Machine-learning estimates, not calculations

Crystal & Space group & Case & Method & Remark & E_c − ε(3+/2+) [eV] \\
\hline
theta-Al2O3 & C2/m, no. 12 & selenium-tin pair (Se_{O}–Sn_{Al}) & surrogate HSE06 & shallow levels aren't counted & 6.2 \\